Approximate values from a learned model for possibly hypothetical materials (not calculations)

When CaCu<sub>4</sub>Au<sub>8</sub> (space group #139) is calculated with ML-r2SCAN, the reflectance (650 nm) is 74.1 %. When K<sub>2</sub>NiCl<sub>5</sub> (space group #123) is calculated with ML-r2SCAN+U+rVV10 shifted to the HSE06 gap, the refractive index at 589 nm (across c) is 1.79. When a gold(001) coating on thorium dioxide (111) is calculated with ML-r2SCAN+rVV10 (remark: this method failed a lab check), the work of adhesion (at most twice the metal's surface energy) is 0.83 J/m². We ran ML-r2SCAN shifted to the HSE06 gap on TlCuS (space group #63) and found that its refractive index at 589 nm is 3.68.